Estimates for ideal, clean interfaces

| Compound | Method | Remark | Work of separation [J/m^2] |
|---|---|---|---|
| I-4 Ni3P(110) on I-42d CuGaTe2(110) | ML-predicted r2SCAN+rVV10 | this method failed a lab check: work of separation | 1.28 |
| P-6m2 TaN(10-11) on Imm2 Cu2GeTe3(010) | ML-predicted r2SCAN+rVV10 | - | 2.4 |